Formula	Theory	Interface dipole [eV]
cubic BaTe (100)/tetragonal ZnGeP₂ (110)	ML-r2SCAN+rVV10	-1.39
P-4m2 Ga2AsP(100) [zincblende (110)] on R-3c MgCO3(10-14)	ML-r2SCAN+rVV10	0.67
rhombohedral RbNdS₂ (0001)/rhombohedral Ge₄As₂Te₇ (0001)	ML-r2SCAN+rVV10	-2.02
TiO₂ (100) [P4₂/mnm]/hexagonal KSnAs (101̄0)	ML-r2SCAN+rVV10	2.03
P63/mmc MoSe2(0001) on I41/amd TbPO4(110)	ML-r2SCAN+rVV10	-0.07
pyrochlore Gd₂Sn₂O₇ (110)/cubic NaF (100)	ML-r2SCAN+rVV10	0.90
tetragonal TiAlN₂ (001) [rock salt (100)]/cubic CaO (100), fit 2	ML-r2SCAN+rVV10	1.54
cubic Si (100)/cubic ZnS (110)	ML-r2SCAN+rVV10	0.26